Crystal, Theory, Remark, W_sep [J m⁻²]
La(111) on V-ended V2AlC(0001) (211 MAX structure), ML-r2SCAN+rVV10, this method failed a lab check, 3.00
Al(001) on Zr-ended CaZrO3(010) (orthorhombic perovskite structure), ML-r2SCAN+rVV10, this method failed a lab check, 1.26